To the reader: each result here is what a machine-learned model estimates the named functional would give, not a calculation or measurement. Some random noise has been added.

Estimated defect-pair binding energy (all species neutral, positive for attraction) for CaF2 (Fm-3m) containing Sb at a site normally held by F and a single Mo interstitial as nearest neighbours (ML-HSE06): 4.3 eV.
Method: ML-HSE06; property: pair binding strength (energy by which the neutral pair lies below its separate neutral constituents); structure: substitutional Cr on the Al site immediately neighbouring an extra Na atom between lattice sites in Al2O3 (C2/m); value: about 0.9 eV.
In ML-r2SCAN, the energy of segregation (dopant at the optimal interface site minus dopant in the semiconductor) associated with the Ru interstitial at an interface site in the Ag/SiGe(001) stack (remark: an idealized interface) is -0.8 eV.
Density functional theory with ML-HSE06 puts the binding energy (neutral pair relative to its separate neutral parts, positive if bound) for a complex of Sr on the Te sublattice and an adsorbed Au atom at nearest-neighbour separation in monolayer MoTe2 at 1.6 eV.
For a system consisting of a complex of a single Cr interstitial and P substituting for O at nearest-neighbour separation in hexagonal La2O3, the ML-HSE06 pairing energy (isolated neutral defects minus neutral pair, positive if bound) is 3.7 eV.
If ML-HSE06 is used for Au substituting for Si and Sn on the Ge sublattice side by side in SiGe (F-43m), the resulting neutral-state binding energy is 0.2 eV.
For one Sc atom in an interstitial position at the interface of Si(111) with an overlayer of Sc5Si3 (remark: an idealized interface), the bulk-to-interface transfer energy (dopant energy at the best interface site minus that in the semiconductor) expected from ML-r2SCAN is about -1.8 eV.
For reference, the ML-r2SCAN dopant segregation energy (positive if the dopant prefers the semiconductor interior to every interface site) for Ga on the Si sublattice placed at the C49-TiSi2-on-SiGe(110) interface (remark: an idealized interface) is 0.0 eV.
Within ML-r2SCAN, the film-substrate work of separation (including relaxation, with the impurity remaining on the surface where it is more stable) for the Sr(001)/rock salt-type ZrN(110) interface after the addition of Si at 1.57 monolayer coverage (remark: not checked against measurements) comes to 1.87 J/m².
In the ML-HSE06 description of the complex formed when an interstitial Hf atom joins the dopant-decorated vacancy TeV in Si (Fd-3m), the interstitial detachment energy (cost of moving the added interstitial far from the cluster, all species neutral) is 3.2 eV.
At the ML-r2SCAN level, the segregation energy (dopant energy at the best interface site minus that inside the semiconductor) for a single Se atom replacing Ge at the interface of YSi on Ge(110) (remark: an idealized interface) is -3.0 eV.
In the case of Si with a single Pd atom replacing Si sitting right next to Pd substituting for Si, the pair stabilization energy (energy saved by combining two neutral defects into a neutral complex) from ML-HSE06 is 0.32 eV.
The ML-r2SCAN number for the interfacial work of separation (both surfaces relaxed, impurity retained by the one that binds it more strongly) of the NiAl(110)/rhenium diboride-type ReB2(10-10) boundary decorated with O at a coverage of 1/3 ML (remark: not checked against measurements) is about 1.9 J/m2.
For the segregation energy (final minus initial energy as the dopant leaves the semiconductor interior for the best interface site) of a single Ta interstitial at the interface between Pt2Si and SiGe(110) (remark: an idealized interface), ML-r2SCAN yields -2.0 eV.
Applied to Cr(110) on YSi(111) (CrB structure) with N at an areal density of 5.3 nm^-2 between them (remark: not checked against measurements), ML-r2SCAN gives the work of separation after relaxation as about 2.7 J/m2.
Estimated incremental interstitial binding energy for an interstitial Hf atom added to the In4V cluster in Si (Fd-3m) (remark: all defects neutral) (ML-HSE06): about 1.00 eV.
